Surrogate-model predictions for known or invented materials (not calculations)

germanium(111)–Re<sub>2</sub>P interface by ML-r2SCAN with HSE06 band edges (remark: this method failed a lab check) -> φ<sub>Bn</sub> 0.61 eV
aluminum nitride (10-10)–V<sub>3</sub>Ge interface by ML-r2SCAN with HSE06 band edges (remark: this method failed a lab check) -> φ<sub>Bn</sub> 2.46 eV